Surrogate-model predictions

estimated r²SCAN+rVV10 run on P4/mmm Sr2Nb5O9(001) on P6/mmm LaGa2(10-12) finished: W_sep = 2.08 J/m²
estimated r²SCAN+rVV10 run on HoHg (111) (Pm-3m) on top of LaN (100) (Fm-3m) (remark: this method failed a lab check: work of separation) finished: W_sep = 1.63 J/m²
estimated r²SCAN+rVV10 run on Cu3Ge (100) (Pmmn) on top of Ta5N6 (0001) (P63/mcm) finished: W_sep = 2.51 J/m²
estimated r²SCAN+rVV10 run on P-4m2 AlInP2(112) [zincblende (110)] on Cmcm Sr2Ta2O7(010) finished: W_sep = 1.06 J/m²
estimated r²SCAN+rVV10 run on TiW (110) (Fd-3m) [bcc (110)] on top of PrPt2 (110) (Fd-3m) finished: W_sep = 4.02 J/m²
estimated r²SCAN+rVV10 run on Pnma Ni2Si(100) on Fd-3m LaRh2(110) finished: W_sep = 3.67 J/m²
estimated r²SCAN+rVV10 run on Pnma ZrPtGe(100) on Fm-3m LuS(100) finished: W_sep = 2.11 J/m²
estimated r²SCAN+rVV10 run on NbGa3 (101) (I4/mmm) on top of Cu3Al (100) (Pmmn) finished: W_sep = 2.86 J/m²
estimated r²SCAN+rVV10 run on TiH2 (101) (I4/mmm) on top of AgCd2GaS4 (110) (Pmn21) (remark: this method failed a lab check: work of separation) finished: W_sep = 0.74 J/m²
estimated r²SCAN+rVV10 run on LaCuO3 (11-20) (R-3c) on top of CaSnO3 (100) (Pnma) (remark: this method failed a lab check: work of separation) finished: W_sep = 2.68 J/m²
estimated r²SCAN+rVV10 run on GaN (111)A (F-43m) on top of MoTe2 (0001) (P63/mmc) finished: W_sep = 0.57 J/m²
estimated r²SCAN+rVV10 run on CuAlO2 (11-20) (P63/mmc) on top of HfZrO4 (10-2) (P21) [ferroelectric hafnia (210)] finished: W_sep = 2.05 J/m²
estimated r²SCAN+rVV10 run on ZrB2 (10-11) (P6/mmm) on top of WP2 (010) (Cmc21) finished: W_sep = 2.11 J/m²
estimated r²SCAN+rVV10 run on Ca (001)–ZnWO4 (010) (wolframite type) interface (remark: this method failed a lab check: a work of adhesion's change between two substrates) finished: W_sep = 1.88 J/m²
estimated r²SCAN+rVV10 run on Pb (111)–Ti2N (111) (anti-rutile type) interface (remark: this method has passed no lab check, and failed one on pairs that react) finished: W_sep = 1.63 J/m²
estimated r²SCAN+rVV10 run on Cu (111) (Fm-3m) on top of Nb3Sn (111) (Pm-3n) finished: W_sep = 3.21 J/m²
estimated r²SCAN+rVV10 run on TiB (001) (Pnma) on top of Fe (100) (Im-3m) finished: W_sep = 4.76 J/m²
estimated r²SCAN+rVV10 run on Bi2Al4O9 (010) (Pbam) on top of Sb2Se3 (100) (Pnma) finished: W_sep = 0.22 J/m²
estimated r²SCAN+rVV10 run on Co2AlSi2 (0001) (P-3m1) on top of Ti4O5 (101) (I4/m) finished: W_sep = 3.68 J/m²
estimated r²SCAN+rVV10 run on Pm-3m ZrRh3(110) on P63/mmc Zr(0001) finished: W_sep = 5.24 J/m²
estimated r²SCAN+rVV10 run on Ta (100) (Im-3m) on top of C (0001) (P63/mmc) finished: W_sep = 1.54 J/m²
estimated r²SCAN+rVV10 run on Sr3As4 (110) (Fdd2) on top of InAs (100) (F-43m) finished: W_sep = 1.28 J/m²
estimated r²SCAN+rVV10 run on Ca2Si (001) (Pnma) on top of CoF2 (101) (P42/mnm) finished: W_sep = 2.05 J/m²
estimated r²SCAN+rVV10 run on Ti(0001) on Re-ended ReB2(0001) (rhenium diboride structure) (remark: this method has passed no lab check, and failed one on pairs that react) finished: W_sep = 5.62 J/m²